Surrogate-model predictions

{"formula": "h-BN", "sg": "P63/mmc", "case": "N on B's site next to interstitial Ni", "xc": "ML-estimated HSE06", "E_bind for (N_B–Ni_i)^× formed from N_B^× + Ni_i^× (positive if bound) [eV]": 2}